{"formula": "Na₂ZnSnS₄", "sg": "C2, No. 5", "xc": "ML-r2SCAN+rVV10", "remark": "without LO-TO splitting", "highest optical phonon frequency at Γ [cm⁻¹]": 366}
{"formula": "Al₃O₅", "sg": "P-1, No. 2", "xc": "ML-r2SCAN", "remark": "without LO-TO splitting", "highest optical phonon frequency at Γ [cm⁻¹]": 979}
{"formula": "Lu₇Zn₂Sn₃Cl₃O₁₇", "sg": "P1, No. 1", "xc": "ML-HSE06", "remark": "without LO-TO splitting", "highest optical phonon frequency at Γ [cm⁻¹]": 702}
{"formula": "Sr₁₀Ge₆F", "sg": "I-42m, No. 121", "xc": "ML-r2SCAN", "remark": "without LO-TO splitting", "highest optical phonon frequency at Γ [cm⁻¹]": 238}